Machine-learning estimates, not calculations

Compound	Symmetry	Case	Functional	Remark	Result
monoclinic HfO$_{2}$	-	complex formed by P replacing O and Si replacing Hf (P$_{\mathrm{O}}$–Si$_{\mathrm{Hf}}$)	ML-predicted HSE06	shallow levels aren't counted	(5+/3+) defect level above the top of the valence band 1.9 eV
SiC	F-43m	F migration by the vacancy mechanism, 3C, on Si's site, paired with a vacancy of Si, charge +1	estimated HSE06	-	migration barrier 7.23 eV
monoclinic ZrO$_{2}$	P2$_{1}$/c	complex formed by H at an interstitial site and N at an interstitial site (H$_{\mathrm{i}}$–N$_{\mathrm{i}}$)	estimated HSE06	shallow levels aren't counted	(3+/2+) defect level above the top of the valence band 1.72 eV
wurtzite GaN	-	diffusion of the Cl$_{\mathrm{N}}$-V$_{\mathrm{N}}$ complex, q = +3	ML-predicted r2SCAN	-	migration barrier 3.95 eV